compound  functional  ΔG_seg at grain boundaries [eV]
Y solute in Al at 550 K  ML-r2SCAN  -0.9
Te in Cu at 900 K  ML-r2SCAN  -0.9
Co solute in Ru at 850 K  ML-r2SCAN  -0.3
Pt impurity in HCP Co at T = 400 K  ML-r2SCAN  -0.3
Sr solute in Ir at 700 K  ML-r2SCAN  -2.3
I solute in W at 800 K  ML-r2SCAN  -2.3
Cr solute in Cu at 900 K  ML-r2SCAN  -0.3
S solute in Ir at 450 K  ML-r2SCAN  -1.9
Os solute in Pt at 600 K  ML-r2SCAN  0.0
B impurity in HCP Co at T = 700 K  ML-r2SCAN  -1.3
Bi solute in Ag at 550 K  ML-r2SCAN  -0.3
Tl solute in Ni at 400 K  ML-r2SCAN  -1.0
Ba in Al at 700 K  ML-r2SCAN  -2.2
Cl solute in Co at 400 K  ML-r2SCAN  -1.3
Ca solute in Ru at 400 K  ML-r2SCAN  -1.2
Pt solute in Ir at 800 K  ML-r2SCAN  -0.3
Cu solute in Ti at 900 K  ML-r2SCAN  -0.4
Zn solute in Mo at 600 K  ML-r2SCAN  -0.6
Be solute in Pd at 500 K  ML-r2SCAN  -0.5
La solute in Al at 800 K  ML-r2SCAN  -1.8
Sr solute in Cu at 450 K  ML-r2SCAN  -2.0
Ga solute in Cu at 700 K  ML-r2SCAN  -0.2
Mn solute in Au at 500 K  ML-r2SCAN  0.0
Mo impurity in HCP Co at T = 800 K  ML-r2SCAN  -0.2